Calculated results with some random noise added

CuAu-I ordered InGaAs2, vacancy left by a missing As atom in the first coordination shell of Si on the Ga sublattice, an ordered alloy
functional: approximate HSE06
binding energy of the pair in charge state +2: -0.97 eV

alpha-quartz SiO2 in P3221, nitrogen substituting for oxygen beside boron replacing a silicon atom
functional: approximate HSE06
neutral complex dissociation energy: 1.64 eV

wurtzite ZnO in P63mc, In substituting for Zn next to Si on the Zn site
functional: approximate HSE06
binding energy (Fermi level at the conduction band's bottom): -0.83 eV

α-quartz GeO2 in P3121, nearest-neighbor pair of a missing O atom and a vacancy on the Ge site
functional: approximate HSE06
remark: v_Ge–v_O can rearrange into a lower defect; v_Ge can rearrange into a lower defect
binding energy associated with v_Ge(0) + v_O(+1) → v_Ge–v_O(+1): 4.33 eV

monoclinic HfO2 in P21/c, 1NN complex of one Mg atom in place of a host Hf atom with the H interstitial
functional: approximate HSE06
binding energy, neutral complex from neutral partners: 4.69 eV

alpha-CaF2, vacancy of Ca next to interstitial F
functional: approximate HSE06
remark: the host may rearrange around v_Ca–F_i(+2); the host may rearrange around v_Ca(+1); a lower state of v_Ca(+1) may be missing; the host may rearrange around F_i(+1)
binding energy of the pair in charge state +2: 0.62 eV

monoclinic ZrO2 in P21/c, N-on-O substitution as a nearest neighbour of one Ta atom in place of a host Zr atom
functional: approximate HSE06
binding energy (positive if they attract) (N_O(+2) + Ta_Zr(+1) → N_O–Ta_Zr(+3)): -0.22 eV

bixbyite In2O3, Al_In substitution next to substitutional N on the O sublattice
functional: approximate HSE06
remark: the host may rearrange around Al_In–N_O(+5); Al_In–N_O(+5) may not be converged
energy lowering upon pairing, Al_In(+1) + N_O(+4) → Al_In–N_O(+5): 0.88 eV

rhombohedral LaAlO3 in R-3c, vacancy left by a missing O atom paired with the Hf-on-Al substitution at nearest-neighbour distance
functional: approximate HSE06
charge-neutral pair binding energy: 0.91 eV

anatase TiO2, nearest-neighbor pair of substitutional Nb on the Ti sublattice and Al in place of one Ti atom
functional: approximate HSE06
remark: the host may rearrange around Al_Ti–Nb_Ti(+2); the host may rearrange around Al_Ti(+1)
binding energy for E_F pinned at the host's own trapped hole's level: 0.14 eV

wurtzite GaN, complex of phosphorus replacing a nitrogen atom and a Sc_Ga substitution
functional: approximate HSE06
remark: P_N–Sc_Ga(+6) can rearrange into a lower defect; P_N–Sc_Ga(+6) may not be converged
complex binding energy for total charge +6: 0.17 eV

hexagonal La2O3, Si_La substitutional defect adjacent to Y occupying one La site
functional: approximate HSE06
stabilization energy of the pair in Si_La(+1) + Y_La(0) → Si_La–Y_La(+1): -0.19 eV

InGaZnO4 in P2/m, nearest-neighbor pair of tin substituting for indium and substitutional magnesium on the zinc sublattice, an ordered alloy
functional: approximate HSE06
binding energy (positive if they attract) (Mg_Zn(0) + Sn_In(+1) → Mg_Zn–Sn_In(+1)): 0.18 eV

wurtzite AlN, O on the N sublattice in the first coordination shell of Sc on the Al sublattice
functional: approximate HSE06
energy lowering upon pairing, O_N(+1) + Sc_Al(0) → O_N–Sc_Al(+1): 0.5 eV

diamond-cubic Ge in Fd-3m, vacancy of Ge next to interstitial F
functional: approximate HSE06
defect-pair binding energy for v_Ge(-2) + F_i(-1) → v_Ge–F_i(-3): 1.1 eV

4H-SiC in P63mc, P atom occupying a Si site paired with an extra, interstitial C atom
functional: approximate HSE06
association energy for P_Si(+1) + C_i(-2) → P_Si–C_i(-1): 2.24 eV

HfZrO4 in Pc, complex of La on the Hf sublattice and N on the O sublattice at nearest-neighbour separation, an ordered alloy
functional: approximate HSE06
fixed-charge binding energy (q = -2): 0.13 eV

rock-salt MgO, first-neighbour pair formed by an empty Mg lattice site and a vacancy left by a missing Mg atom
functional: approximate HSE06
remark: v_Mg–v_Mg(0) can rearrange into a lower defect; the host may rearrange around v_Mg–v_Mg(0)
binding energy in the neutral charge state: 0.89 eV

zircon, ZrSiO4, Y substituting for Zr with one Al atom in place of a host Si atom as its nearest neighbour
functional: approximate HSE06
remark: the host may rearrange around Al_Si–Y_Zr(+1)
energy lowering upon pairing, Al_Si(+1) + Y_Zr(0) → Al_Si–Y_Zr(+1): 0.2 eV

beta-Ga2O3, N_O-N_O complex
functional: approximate HSE06
binding energy (positive if they attract) (N_O(-1) + N_O(-1) → N_O–N_O(-2)): -0.52 eV

bulk hexagonal BN, Al at a B site next to substitutional B on the N sublattice
functional: approximate HSE06
binding energy when E_F lies at mid-gap: 0.74 eV

alpha-Al2O3 in R-3c, complex of a F_O substitution and substitutional Ge on the Al sublattice
functional: approximate HSE06
binding energy (positive if they attract) (F_O(+1) + Ge_Al(+1) → F_O–Ge_Al(+2)): -0.68 eV

β-Si3N4, phosphorus replacing a silicon atom next to silicon on the nitrogen site
functional: approximate HSE06
remark: some electrons of P_Si–Si_N(-3) may be the host's own; P_Si–Si_N can rearrange into a lower defect
binding energy associated with P_Si(-2) + Si_N(-1) → P_Si–Si_N(-3): 3.53 eV

zinc-blende ZnS, sodium on the zinc site next to interstitial hydrogen
functional: approximate HSE06
pair binding energy for a Fermi level at the valence band's top: 0.87 eV